{"compound": "Ag0.5K0.5NbO3/NaSbO3 (substrate: NaNb0.75Sb0.25O3(001))", "method": "an ML model of a dielectric-dependent hybrid + SOC", "remark": "this method failed a lab check", "hole barrier from the first layer into the second [eV]": 1.43}
{"compound": "Bi0.5Y0.5LuO3/LaLuO3 (substrate: LaAl0.75Sc0.25O3(001))", "method": "an ML model of a dielectric-dependent hybrid + SOC", "remark": "this method failed a lab check", "hole barrier from the first layer into the second [eV]": 0.72}
{"compound": "K0.5Na0.5Ta0.75Nb0.25O3/Ba0.5Pb0.5TiO3 on Sr0.5Ca0.5HfO3(001)", "method": "an ML model of a dielectric-dependent hybrid + SOC", "remark": "this method failed a lab check", "hole barrier from the first layer into the second [eV]": -0.73}
{"compound": "β-Al0.5In0.25Ga1.25O3/β-In0.25Al0.75GaO3 (substrate: β-Al1.5Ga0.5O3(001))", "method": "an ML model of a dielectric-dependent hybrid + SOC", "remark": "this method failed a lab check", "hole barrier from the first layer into the second [eV]": 0.10}
{"compound": "BaSnO3/Ba0.5Sr0.5Hf0.75Ti0.25O3 on BaSnO3(001)", "method": "an ML model of a dielectric-dependent hybrid + SOC", "remark": "this method failed a lab check", "hole barrier from the first layer into the second [eV]": -0.26}
{"compound": "Ca0.5Ba0.5ZrO3/Sr0.5Ba0.5HfO3 (substrate: SrTiO3(001))", "method": "an ML model of a dielectric-dependent hybrid + SOC", "remark": "this method failed a lab check", "hole barrier from the first layer into the second [eV]": 0.01}
{"compound": "SrTi0.5Sn0.5O3/SrSnO3 (substrate: KTaO3(001))", "method": "an ML model of a dielectric-dependent hybrid + SOC", "remark": "this method failed a lab check", "hole barrier from the first layer into the second [eV]": 0.40}
{"compound": "β-Al1.25In0.25Ga0.5O3/β-Ga0.5Al1.5O3 (substrate: β-Al0.5Ga1.5O3(−201))", "method": "an ML model of a dielectric-dependent hybrid + SOC", "remark": "this method failed a lab check", "hole barrier from the first layer into the second [eV]": 0.33}
{"compound": "β-Al0.25In0.25Ga1.5O3/β-Al1.25In0.5Ga0.25O3 on β-Al0.5Ga1.5O3(−201)", "method": "an ML model of a dielectric-dependent hybrid + SOC", "remark": "this method failed a lab check", "hole barrier from the first layer into the second [eV]": 0.01}
{"compound": "Pb0.5Ba0.5TiO3/SrTi0.25Hf0.75O3 (substrate: Ba0.5Pb0.5TiO3(001))", "method": "an ML model of a dielectric-dependent hybrid + SOC", "remark": "this method failed a lab check", "hole barrier from the first layer into the second [eV]": 1.23}
{"compound": "Ba0.5Ca0.5Zr0.5Hf0.5O3/PbZrO3 on PrScO3(001)", "method": "an ML model of a dielectric-dependent hybrid + SOC", "remark": "this method failed a lab check", "hole barrier from the first layer into the second [eV]": -1.31}
{"compound": "PbSnO3/Sr0.5Ba0.5TiO3 (substrate: BaSn0.25Ti0.75O3(001))", "method": "an ML model of a dielectric-dependent hybrid + SOC", "remark": "this method failed a lab check", "hole barrier from the first layer into the second [eV]": 0.18}